Estimated by a model fitted to DFT

Fm-3m Ca(110)/Im-3m V(100) by estimated r2SCAN+rVV10 -> work of separation 1.67 J m⁻²
P4/mmm CoPt(001) on Im-3m Na(100) by estimated r2SCAN+rVV10 -> work of separation 1.95 J m⁻²